This document contains no calculations or measurements, only machine-learned estimates of what each named method would give. Some random noise has been added.

Checked the ML-predicted r2SCAN work of separation for Ir(111)/delafossite-type PtCoO2(11-20) with 9.5e14 atoms/cm² of F between film and substrate (remark: not checked against measurements) and got about 1.4 J/m2.
Going by ML-predicted r2SCAN, the relaxed separation energy per unit area for the Ni(001)/Ta-ended TaN(0001) (ε-TaN structure) boundary decorated with 12.9 N atoms per square nanometre (remark: not checked against measurements) should be about 2.0 J/m².
For PdSi(111) (MnP structure) coated with Au(111), with 12.8 atoms/nm² of S at the boundary (remark: not checked against measurements), the ML-predicted r2SCAN work of separation (relaxed, with the impurity staying on whichever surface gives the lower energy) is 0.47 J/m².
If you need the relaxed work of separation (impurity left on the energetically preferred surface) for Sn(100) in contact with ZnWO4(010) (wolframite structure) across an interface containing S at 1/3 monolayer coverage (remark: not checked against measurements), ML-predicted r2SCAN gives 0.13 J/m².
This section concerns a film of Pd(001) on RuO2(101) (rutile structure) with C at 10.3 atoms per nm² at the interface (remark: not checked against measurements), whose relaxed separation work (lower of the values for leaving the impurity on the film or on the substrate) in ML-predicted r2SCAN is 1.5 J/m².
Using ML-predicted r2SCAN+rVV10, we find that the relaxed separation work for the Ru(0001)/HfO2(-111) (baddeleyite structure) interface after the addition of 9.2e14 atoms/cm² of Cl (remark: this method failed a lab check: a work of adhesion's change between two substrates) is 0.3 J/m².
In ML-predicted r2SCAN, the relaxed work of separation (cost per unit area of detaching the film, with the impurity on the more favourable face) associated with an overlayer of Cd(0001) on Al-ended Ti2AlN(0001) (211 MAX structure) with 11.2 atoms/nm² of B at the buried interface (remark: not checked against measurements) is about 0.5 J/m2.
With ML-predicted r2SCAN+rVV10, the relaxed work of separation for the Ti(0001)/HfC(001) (rock salt structure) junction incorporating 3.7 B atoms per square nanometre (remark: this method has passed no lab check, and failed one on pairs that react) is 3.7 J/m².
The predicted work of separation (relaxed, with the impurity staying on whichever surface gives the lower energy) for the Sn(100)/V-ended 211 MAX-type V2AlC(0001) boundary decorated with S impurities at 1.1e15 cm⁻² (remark: this method has passed no lab check, and failed one on pairs that react), using ML-predicted r2SCAN+rVV10, is about 0.7 J/m².
For the relaxed work of adhesion of CuAu(101) in contact with rock salt-type NaF(001) across an interface containing 0.45 ML of H (remark: not checked against measurements), ML-predicted r2SCAN yields 0.1 J/m2.
In this work, the work of separation for Au(111) in contact with Ti-ended aluminium diboride-type TiB2(0001) across an interface containing 1.8e14 Zr atoms per square centimetre (remark: not checked against measurements) at the ML-predicted r2SCAN level is about 4.1 J/m².
Within ML-predicted r2SCAN+rVV10, the interfacial work of separation for the Bi(0001)/molybdenum disilicide-type MoSi2(110) stack with H at a coverage of 1.29 ML between the layers (remark: this method has passed no lab check, and failed one on pairs that react) comes to 1.0 J/m².
In this work, the relaxed work of adhesion for Ag(111) on baddeleyite-type ZrO2(-111) with Al impurities at 1.2e15 cm⁻² where the two meet (remark: not checked against measurements) at the ML-predicted r2SCAN level is 0.74 J/m2.
Within ML-predicted r2SCAN+rVV10, the relaxed film-substrate work of separation for the Au(111)-on-TiO2-ended cubic perovskite-type SrTiO3(001) interface carrying N at 2.2 atoms per nm² (remark: this method failed a lab check: a work of adhesion's change between two substrates) comes to 0.9 J/m2.
